Approximate values from a learned model for possibly hypothetical materials.

We ran ML-HSE06+SOC on In0.5Ga0.5As/GaAs0.6875Sb0.3125, (110) orientation, at the in-plane lattice constant of Ge (remark: this method failed a lab check) and found that its electron barrier from the first layer into the second is 0.35 eV.
When the (0001) GaLa2Os surface in R3m is calculated with ML-RPBE, the adsorption energy of CH3 by RPBE is 0.51 eV.